Approximate values from a learned model for known or invented materials

Task: estimate the ML-r2SCAN+rVV10 result for K2PH in Pnma.
Answer: electron density of states mass 0.41 m_e